Estimates for ideal, clean interfaces

compound	theory	remark	result
P6/mmm vanadium diboride (10-11) covered by P63/mmc strontium (0001)	estimated r2SCAN+rVV10	-	work of interfacial separation 2.03 J/m^2
P63/mcm Ti5Si3(10-10) on Fd-3m YNi2(110)	estimated r2SCAN+rVV10	-	work of interfacial separation 4.69 J/m^2
Im-3m Ir3Ge7 (110) covered by Fm-3m lanthanum monosulfide (100)	estimated r2SCAN+rVV10	-	work of interfacial separation 1.75 J/m^2
lanthanum indate (100)–molybdenum (110) interface	estimated r2SCAN+rVV10	this method failed a lab check: a work of adhesion's change between two substrates	work of separation (WoS) 2.53 J/m^2
R-3m PtCoO2(0001) on P63/mmc AuSn(0001)	estimated r2SCAN+rVV10	-	work of interfacial separation 3.82 J/m^2
sodium tantalate (001)–hafnium (0001) interface	estimated r2SCAN+rVV10	this method failed a lab check: a work of adhesion's change between two substrates	work of separation (WoS) 2.39 J/m^2
P6222 niobium disilicide (10-10) covered by P6/mmm scandium diboride (10-11)	estimated r2SCAN+rVV10	-	work of interfacial separation 2.83 J/m^2
Zn(0001) on Li3PO4(010) (lithiophosphate structure)	estimated r2SCAN+rVV10	this method failed a lab check: a work of adhesion's change between two substrates	work of separation (WoS) 0.46 J/m^2
C2/m Gd3BiO3 (100) covered by R-3m barium orthovanadate (01-12)	estimated r2SCAN+rVV10	-	work of interfacial separation 1.21 J/m^2
P42/n Zr3Si (110) covered by Fd-3m SrPd2 (110)	estimated r2SCAN+rVV10	-	work of interfacial separation 3.53 J/m^2
R-3c magnesium carbonate (10-14) covered by Fd-3m LaNi2 (100)	estimated r2SCAN+rVV10	this method failed a lab check: work of separation	work of interfacial separation 0.76 J/m^2
P-6m2 WC(10-10) on P63/mmc V2GaC(0001)	estimated r2SCAN+rVV10	-	work of interfacial separation 6.37 J/m^2
Sc-terminated scandium diboride (11−21)–titanium aluminide (101) interface	estimated r2SCAN+rVV10	this method has passed no lab check, and failed one on pairs that react	work of separation (WoS) 2.18 J/m^2
Pm-3m NbRh3(110) on P4/mmm FePd(101)	estimated r2SCAN+rVV10	-	work of interfacial separation 4.04 J/m^2
R-3c indium fluoride (0001) covered by Fddd titanium digermanide (010)	estimated r2SCAN+rVV10	this method failed a lab check: work of separation	work of interfacial separation 0.82 J/m^2
Im-3m molybdenum (100) covered by Cmcm tantalum monoboride (001)	estimated r2SCAN+rVV10	-	work of interfacial separation 5.71 J/m^2
Pm-3m YPd3 (110) covered by Pm-3m niobium monoxide (110)	estimated r2SCAN+rVV10	-	work of interfacial separation 3.39 J/m^2
P6/mmm yttrium diboride (11-20) covered by Pm-3m TiIr3 (100)	estimated r2SCAN+rVV10	-	work of interfacial separation 4.77 J/m^2
Fd-3m ZrMo2(111) on I4/mmm WSi2(110)	estimated r2SCAN+rVV10	-	work of interfacial separation 4.84 J/m^2
I4/mmm indium (001) covered by P4/mmm iron platinum (100)	estimated r2SCAN+rVV10	-	work of interfacial separation 2.87 J/m^2
P-62m Pd2Ge (10-10) covered by Cmcm yttrium monosilicide (111)	estimated r2SCAN+rVV10	-	work of interfacial separation 2.8 J/m^2
P63/mmc Zr(10-10) on Fm-3m RbF(100)	estimated r2SCAN+rVV10	this method failed a lab check: work of separation	work of interfacial separation 0.95 J/m^2
R-3m calcium cyanamide (01-12) covered by I41/amd tin (100)	estimated r2SCAN+rVV10	this method failed a lab check: work of separation	work of interfacial separation 0.44 J/m^2
P63mc lead iodide (0001) covered by Fd-3m SrPd2 (100)	estimated r2SCAN+rVV10	this method failed a lab check: work of separation	work of interfacial separation 0.75 J/m^2
Pm-3m PrCd (110) covered by Pnma dinickel germanide (100)	estimated r2SCAN+rVV10	-	work of interfacial separation 2.7 J/m^2
4H silicon carbide (0001)A covered by P21/m molybdenum ditelluride (001)	estimated r2SCAN+rVV10	this method failed a lab check: work of separation	work of interfacial separation 0.9 J/m^2
R-3m NaRhO2 (0001) covered by I-42m V3S (101)	estimated r2SCAN+rVV10	this method failed a lab check: work of separation	work of interfacial separation 0.78 J/m^2
Im-3m lithium (100) covered by P63/mmc vanadium phosphide (10-10)	estimated r2SCAN+rVV10	-	work of interfacial separation 1.98 J/m^2
Fd-3m silicon (110) covered by Cmce phosphorus (010)	estimated r2SCAN+rVV10	-	work of interfacial separation 0.85 J/m^2
Ima2 barium indate (100) covered by Fm-3m dirhodium phosphide (100)	estimated r2SCAN+rVV10	this method failed a lab check: work of separation	work of interfacial separation 2.36 J/m^2
B-terminated niobium diboride (0001)–platinum (111) interface	estimated r2SCAN+rVV10	this method has passed no lab check, and failed one on pairs that react	work of separation (WoS) 4.05 J/m^2
Im-3m niobium (100) covered by P4/mmm PdHg (101)	estimated r2SCAN+rVV10	-	work of interfacial separation 3.17 J/m^2